Machine-learning estimates, not calculations

At the ML-estimated r2SCAN+rVV10 level, InAs(110) on a Dy2O2Te(103) substrate shows a work of interfacial separation of 0.55 J m⁻². At the ML-estimated r2SCAN+rVV10 level, Ta2AlC(0001) on a Rh(111) substrate shows a work of interfacial separation of 6.38 J m⁻². According to ML-estimated r2SCAN+rVV10, Cs2PtC2(11-20) on an AlN(11-20) substrate has a work of interfacial separation of 0.71 J m⁻². At the ML-estimated r2SCAN+rVV10 level, NbAu2(10-10) on a MgF2(101) substrate (remark: this method failed a lab check: work of separation) shows a work of interfacial separation of 1.49 J m⁻². At the ML-estimated r2SCAN+rVV10 level, HoHg(111) on a SrAg5(0001) substrate shows a work of interfacial separation of 2.1 J m⁻². According to ML-estimated r2SCAN+rVV10, WB2(0001) on a LaMg(110) substrate has a work of interfacial separation of 3.11 J m⁻². At the ML-estimated r2SCAN+rVV10 level, YGa2(10-11) on a Pd(100) substrate shows a work of interfacial separation of 4 J m⁻². At the ML-estimated r2SCAN+rVV10 level, AgMg(110) on Mo2C(111) (ζ-Fe2N structure) (remark: this method has passed no lab check, and failed one on pairs that react) shows a work of separation (WoS) of 2.42 J m⁻². According to ML-estimated r2SCAN+rVV10, Ba2MgWO6(100) on an AlP(110) substrate has a work of interfacial separation of 1.24 J m⁻². At the ML-estimated r2SCAN+rVV10 level, CaTi2O4(010) on a TaP(101) substrate shows a work of interfacial separation of 2.01 J m⁻². According to ML-estimated r2SCAN+rVV10, Fd-3m Ti2C(111) on P63/mmc Ti(10-11) has a work of interfacial separation of 5.18 J m⁻². According to ML-estimated r2SCAN+rVV10, P6/mmm YCu5(0001) on I41/amd Sn(101) has a work of interfacial separation of 2.21 J m⁻². According to ML-estimated r2SCAN+rVV10, RuAl(110) on a PdCoO2(01−11) substrate (remark: this method has passed no lab check, and failed one on pairs that react) has a work of separation (WoS) of 2.95 J m⁻². At the ML-estimated r2SCAN+rVV10 level, Pt2Ge3(100) on an InSb(110) substrate (remark: this method failed a lab check: work of separation) shows a work of interfacial separation of 1.34 J m⁻². At the ML-estimated r2SCAN+rVV10 level, Ti2GaC(0001) on a PdGe(011) substrate shows a work of interfacial separation of 3.62 J m⁻². According to ML-estimated r2SCAN+rVV10, FeSn(0001) on a BaCl2(001) substrate (remark: this method failed a lab check: work of separation) has a work of interfacial separation of 0.51 J m⁻². According to ML-estimated r2SCAN+rVV10, P4/mbm YB4(110) on P4/nmm LaOCl(001) (remark: this method failed a lab check: work of separation) has a work of interfacial separation of 0.87 J m⁻². At the ML-estimated r2SCAN+rVV10 level, Mo3Si(111) on a ZrSe2(0001) substrate (remark: this method failed a lab check: work of separation) shows a work of interfacial separation of 1.75 J m⁻². According to ML-estimated r2SCAN+rVV10, FeAl6(100) on a Ho(10-11) substrate has a work of interfacial separation of 2.81 J m⁻². At the ML-estimated r2SCAN+rVV10 level, Pd20Te7(11-20) on a NdPt2(100) substrate shows a work of interfacial separation of 2.82 J m⁻². At the ML-estimated r2SCAN+rVV10 level, Ho(10-11) on a BaHI(001) substrate (remark: this method failed a lab check: work of separation) shows a work of interfacial separation of 0.54 J m⁻². According to ML-estimated r2SCAN+rVV10, Be(0001) on a Ca3Ti2O7(100) substrate (remark: this method failed a lab check: work of separation) has a work of interfacial separation of 1.27 J m⁻². According to ML-estimated r2SCAN+rVV10, CoGe(100) on a HfS2(0001) substrate (remark: this method failed a lab check: work of separation) has a work of interfacial separation of 0.62 J m⁻². At the ML-estimated r2SCAN+rVV10 level, ZrGe2(010) on an Y2C3(100) substrate shows a work of interfacial separation of 2.42 J m⁻². According to ML-estimated r2SCAN+rVV10, P6222 NbGe2(10-11) on P42/mnm MoO2(100) has a work of interfacial separation of 1.4 J m⁻². At the ML-estimated r2SCAN+rVV10 level, Rb2PtS2(001) on an YAlO3(001) substrate shows a work of interfacial separation of 0.35 J m⁻². At the ML-estimated r2SCAN+rVV10 level, ScNiSb(110) on a Ba2BiSbO6(11-20) substrate shows a work of interfacial separation of 2.04 J m⁻². According to ML-estimated r2SCAN+rVV10, LaMg3(110) on a ZrMo2(110) substrate has a work of interfacial separation of 2.95 J m⁻². At the ML-estimated r2SCAN+rVV10 level, Pb2ZrTiO6(110) [perovskite (100)] on a Rb2Se(110) substrate shows a work of interfacial separation of 0.85 J m⁻². At the ML-estimated r2SCAN+rVV10 level, Mo(110) on a Ti5Al2C3(0001) substrate shows a work of interfacial separation of 4.91 J m⁻². At the ML-estimated r2SCAN+rVV10 level, Al(001) on a ZrSiO4(100) substrate (remark: this method failed a lab check: a work of adhesion's change between two substrates) shows a work of separation (WoS) of 1.02 J m⁻². According to ML-estimated r2SCAN+rVV10, WP2(010) on a RbCl(100) substrate (remark: this method failed a lab check: work of separation) has a work of interfacial separation of 0.25 J m⁻².